# Machine-learning estimates

[ML-r2SCAN+rVV10] AgBiAs2S6 (space group P-1, no. 2), at 300 K: lattice thermal diffusivity (D_lat) = 0.5 mm²/s
[ML-r2SCAN+rVV10] amorphous As43Se43Te14 (remark: a learned potential made the glass): average CN = 2
[ML-DFT (r2SCAN)] Cr2As3 (space group C2/m, no. 12): optical reflectivity R at 450 nm = 46 %
[ML-r2SCAN + spin-orbit coupling] Sr3CeTh2As6 (space group Cmcm): k-linear spin-splitting coefficient of the valence band = 0.000 eV Å